Surrogate-model predictions

wurtzite GaN, H_i defect paired with an extra O atom between lattice sites at nearest-neighbour distance by ML-estimated HSE06 -> binding energy (positive if they attract) (H_i(+1) + O_i(0) → H_i–O_i(+1)) 0.94 eV
zinc-blende ZnSe, complex of an Al_Zn substitution and a Ti atom occupying a Zn site by estimated HSE06 -> fixed-charge binding energy (q = +2) -0.26 eV
hexagonal GeO2, complex of Be replacing a Ge atom and a Zr_Ge substitution by ML-predicted HSE06 -> stabilization energy of the pair in Be_Ge(0) + Zr_Ge(0) → Be_Ge–Zr_Ge(0) 0.8 eV
diamond cubic Si (Fd-3m), 1NN complex of one Bi atom in place of a host Si atom with the Ag-on-Si substitution by surrogate HSE06 -> binding energy (positive if they attract) (Ag_Si(-1) + Bi_Si(0) → Ag_Si–Bi_Si(-1)) 1.21 eV
corundum (Al2O3), one O atom in place of a host Al atom in the first coordination shell of P on the Al sublattice by surrogate HSE06 -> association energy for O_Al(-4) + P_Al(-2) → O_Al–P_Al(-6) 0.83 eV
monoclinic HfO2, F on O's site next to Si on O's site by ML-estimated HSE06 -> energy released by the reaction F_O(+1) + Si_O(+4) → F_O–Si_O(+5) -0.54 eV
alpha-quartz SiO2 (P3221), C interstitial paired with the Al-on-Si substitution at nearest-neighbour distance by ML-HSE06 -> binding energy (positive if they attract) (Fermi level at the conduction band's bottom) -1.15 eV
zinc-blende GaAs, single Mg atom replacing Ga adjacent to substitutional Mg on the Ga site by surrogate HSE06 -> binding energy evaluated at mid-gap -0.32 eV